Task: estimate the ML-DFT (r2SCAN) result for trigonal PbMgPuO6 (lead magnesium plutonium oxide) (P-31c, #163).
Answer: lead of parallel spins over the best other order 0 meV per magnetic atom

Q: What does ML-DFT (r2SCAN) give for monoclinic Cu2La6O10Sn2Zr (C2/m, #12)?
A: The lead of parallel spins over the best other order is -8 meV per magnetic atom.